Learned estimates of DFT results for possibly hypothetical materials (not simulated directly):

[ML-r2SCAN with HSE06 band edges] Cu2Sb on c-BN(110) (remark: this method failed a lab check): electron barrier = 2.5 eV
[ML-r2SCAN with HSE06 band edges] interface between Ta2Si and GaAs(100) (remark: this method failed a lab check): electron barrier = 0.6 eV